All values below are estimates from a machine-learned model of what the named method would give, not calculations or measurements. Some random noise has been added.

With the estimated r2SCAN functional, the segregation energy (best interface site versus semiconductor bulk, negative values favour pile-up) for Cu at an interstitial site at the boundary between SiGe(001) and a film of Tm (hcp) (remark: an idealized interface) works out to -2.4 eV.
For a single Ge atom replacing Si placed at the Hf3Si2 (U3Si2 type)-on-Si(111) interface (remark: an idealized interface), the estimated r2SCAN interfacial dopant segregation energy is about 0.3 eV.
Using estimated r2SCAN, we find that the dopant segregation energy (best interface site relative to the semiconductor interior, negative if the interface is preferred) for an interface between amorphous Zr0.9Y0.1O1.95 and Si(001) containing a single Se atom replacing Si (remark: an idealized interface; a learned potential made the glass) is -1.3 eV.
For Ge substituting for Si at the interface of Si(001) with an overlayer of CuAl2 (remark: an idealized interface), the segregation energy expected from estimated r2SCAN is -0.3 eV.
We consider a substitutional P atom at the interface of SiGe(110) with an overlayer of IrGa (relaxed from COD 1523837) (remark: an idealized interface), for which the estimated r2SCAN best-site segregation energy (interface minus semiconductor interior) is about -0.8 eV.
The predicted bulk-to-interface segregation energy for As at a site normally held by Ge at the interface that Ge(110) forms with VNi3 (remark: an idealized interface), using estimated r2SCAN, is about -1.16 eV.
Next is the Ca5Ge3/Si(110) heterointerface hosting an interstitial Cr atom (remark: an idealized interface), where estimated r2SCAN puts the dopant segregation energy at about -1.27 eV.
In estimated r2SCAN, the segregation energy per dopant atom associated with Pd at an interstitial site sitting between the VGe2 (CrSi2 type) film and the Si(111) surface (remark: an idealized interface) is -2.02 eV.
In this work, the segregation energy (minimum dopant energy over interface sites minus its energy within the semiconductor) for the Sn/Si(001) heterointerface hosting the Cl interstitial (remark: an idealized interface) at the estimated r2SCAN level is -4.48 eV.
The predicted segregation energy (negative when the best interface site is more stable than a site inside the semiconductor) for the In-on-Si substitution at the interface between Ta and SiGe(110) (remark: an idealized interface), using estimated r2SCAN, is -1.5 eV.
Within estimated r2SCAN, the segregation energy (negative when the best interface site is more stable than a site inside the semiconductor) for Zn at an interstitial site at the interface of Ge(111) with an overlayer of ZrSi2 (remark: an idealized interface) comes to -2.5 eV.
Density functional theory with estimated r2SCAN puts the minimum segregation energy (interface minus semiconductor interior, at the most favourable site) for an interface between amorphous Y2O3 and SiGe(001) containing interstitial Mo (remark: an idealized interface; a learned potential made the glass) at -0.7 eV.
Note that the estimated r2SCAN energy of segregation (dopant at the optimal interface site minus dopant in the semiconductor) for the S-on-Si substitution at the boundary between SiGe(001) and a film of Be (hcp) (remark: an idealized interface) is -2.6 eV.
The solute segregation energy (energy with the dopant at its preferred interface site less that with it in the semiconductor) that estimated r2SCAN assigns to one Au atom in an interstitial position at an interface site in the amorphous Ga0.9Al0.1O1.5/Si(001) stack (remark: an idealized interface; a learned potential made the glass) is -1.3 eV.
